{"formula": "ZrAuZn₂ intermetallic", "sg": "Fm3̄m", "case": "(331) surface plane", "xc": "ML-DFT-r2SCAN", "surface energy [J/m²]": 1.3}
{"formula": "MgIn₂Ag₂Se₂S₃", "sg": "C2", "case": "Ni_Mg center", "xc": "ML-DFT-HSE06", "remark": "further charges may be stable", "transition level above valence band (+1/0) [eV]": 0.0}
{"formula": "KGdSiTe₄", "sg": "P2₁", "xc": "ML-r2SCAN+rVV10", "bulk modulus [GPa]": 20}
{"formula": "CaTiTeO₆ (0001) surface", "sg": "P312", "case": "from the bulk band edges", "xc": "ML-DFT-HSE06", "ionization potential [eV]": 6.5}
{"formula": "cesium sodium telluride CsNaTe", "sg": "P4/nmm", "case": "Mn_Te center", "xc": "ML-DFT-HSE06", "remark": "further charges may be stable", "transition level above valence band (+1/0) [eV]": 1.4}
{"formula": "C₁₄H₁₀FPOMo", "sg": "P1̄", "xc": "ML-DFT-HSE06", "estimated band gap [eV]": 3.5}
{"formula": "Mg2Nb2O7", "sg": "P-1", "case": "(001) surface", "xc": "ML-DFT-PBEsol", "ionization potential [eV]": 7.4}
{"formula": "Ga₂AsSb(110) with a ScPt₃ overlayer", "xc": "ML-DFT-r2SCAN", "interface energy [J/m²]": 0.4}
{"formula": "TiAl₃(112) (I4/mmm) deposited on ZnSnO₃(112̄0) (R3c)", "xc": "ML-r2SCAN+rVV10", "remark": "this method failed a lab check", "work of separation [J/m²]": 3.0}
{"formula": "hafnium vanadium nitride Hf₇VN₈", "sg": "Fm3̄m", "case": "N vacancy diffusion, path: the easiest", "xc": "ML-r2SCAN on a learned potential's paths", "migration barrier [eV]": 3.4}
{"formula": "zinc cobalt selenide ZnCoSe₂", "sg": "P4̄m2", "case": "Br_Se center, under the most favorable growth conditions for the defect", "xc": "ML-r2SCAN+rVV10 with HSE06 band edges", "remark": "further charges may be stable", "formation energy with Fermi level in mid gap [eV]": 0.8}
{"formula": "AgCl(110) (Fm3̄m) deposited on CsCuO(100) (Cmcm)", "xc": "ML-r2SCAN+rVV10", "remark": "this method failed a lab check", "work of separation [J/m²]": 0.7}
{"formula": "1L SnO/NiSi₂(110) interface", "xc": "ML-r2SCAN+rVV10", "unrelaxed work of separation [J/m²]": 0.9}
{"formula": "crystalline TiYC₂ electrode on a-HfSiO₄, interfacial oxygen 2 nm⁻²", "xc": "ML-DFT-r2SCAN", "remark": "a learned potential made the glass", "unrelaxed work of separation [J/m²]": 2.7}
{"formula": "Sc₆Ti₄O₈Sb", "sg": "P2/m", "xc": "ML-DFT-r2SCAN", "bulk modulus [GPa]": 145}
{"formula": "Zr₂AlNi₄Pd intermetallic", "sg": "P4/mmm", "xc": "ML-DFT-r2SCAN", "formation energy [eV per atom]": -0.5}
{"formula": "ZrAuSiP (112) surface", "sg": "P4/nmm", "xc": "ML-DFT-r2SCAN", "work function [eV]": 4.5}
{"formula": "praseodymium rubidium fluoride PrRb₂F₅", "sg": "Pnma", "xc": "ML-r2SCAN+rVV10", "formation energy [eV per atom]": -3.7}
{"formula": "Hg₅Te₄Se (112̄0) surface", "sg": "P3m1", "xc": "an ML model of the study of adsorption in HSE06+D4 (starting from r2SCAN+rVV10's structures)", "adsorption energy of S by HSE06+D4 [eV]": 0.6}
{"formula": "Mn2NF", "sg": "P21/c", "xc": "ML-DFT-r2SCAN", "estimated band gap [eV]": 0.6}
{"formula": "ZnS(100) (F4̄3m) on a NaBr(110) (Fm3̄m) substrate, lattice match 2", "xc": "ML-r2SCAN+rVV10 with HSE06 band edges", "valence offset (film less substrate) [eV]": 1.4}
{"formula": "amorphous 55Bi₂O₃·45Ta₂O₅", "xc": "ML-r2SCAN+rVV10", "remark": "a learned potential made the glass", "formation energy [eV/atom]": -2.3}
{"formula": "FeAsS₃ (2L)", "xc": "ML-r2SCAN+rVV10", "remark": "this method failed a lab check", "work of separation [J/m²]": 0.29}
{"formula": "amorphous Ge38Te49S13", "xc": "ML-r2SCAN+rVV10", "remark": "a learned potential made the glass", "formation energy [eV/atom]": 0.0}
{"formula": "NbRuTe2", "sg": "P21/c", "xc": "ML-DFT-r2SCAN", "formation energy [eV per atom]": -0.4}
{"formula": "zinc-blende ZnTe", "case": "N_Te center", "xc": "ML-DFT-HSE06", "remark": "further charges may be stable", "transition level above valence band (0/-1) [eV]": 0.1}
{"formula": "amorphous Si₀.₅₈La₀.₄₂O₁.₃₆₉N₀.₂₈", "xc": "an ML model of a learned potential", "density [g/cm³]": 4.4}
{"formula": "P4/mmm MnPt(110) on Pnnm RuP2(101)", "xc": "ML-r2SCAN+rVV10", "remark": "this method failed a lab check", "work of separation [J/m²]": 3.4}
{"formula": "ytterbium nickel carbide Yb₂NiC", "sg": "P6₃/mmc", "xc": "ML-DFT-r2SCAN", "shear modulus [GPa]": 28}
{"formula": "amorphous Ge₂₁Si₇₀N₉ (density 2.227 g/cm³)", "xc": "ML-r2SCAN+rVV10", "remark": "a learned potential made the glass", "Young's modulus [GPa]": 110}
{"formula": "AlN(0001) with a Fe₃Si overlayer", "xc": "ML-r2SCAN with HSE06 band edges", "remark": "this method failed a lab check", "electron barrier [eV]": 2.5}
{"formula": "TbHg(100) (Pm3̄m) deposited on GaP(100) (F4̄3m), lattice match 2", "xc": "ML-r2SCAN+rVV10", "remark": "this method failed a lab check", "work of separation [J/m²]": 3.1}